Surrogate-model predictions

{"formula": "Pnnm PtO2 (100) covered by F-43m YPtSb (110)", "xc": "estimated r2SCAN+rVV10", "work of separation (WoS) [J m-2]": 3.64}
{"formula": "Pm-3m SrZrO3(110) on Fm-3m K2Te(110)", "xc": "estimated r2SCAN+rVV10", "work of separation (WoS) [J m-2]": 0.77}
{"formula": "R3m MoS2 (0001) covered by P-3m1 SrMg2Bi2 (0001)", "xc": "estimated r2SCAN+rVV10", "work of separation (WoS) [J m-2]": 0.38}
{"formula": "Pm-3m Ca3PN (110) covered by R-3m Bi (01-12)", "xc": "estimated r2SCAN+rVV10", "remark": "this method failed a lab check: work of separation", "work of separation (WoS) [J m-2]": 0.7}